Estimates for ideal, clean interfaces

- rhombohedral BaSnF6 (01-12)/rhombohedral Ga2O3 (10-11) interface: ML-estimated r²SCAN+rVV10 work of separation 1.1 J/m²
- monoclinic NbAs2 (001)/tetragonal TiAl (110) interface: ML-estimated r²SCAN+rVV10 work of separation 2.9 J/m²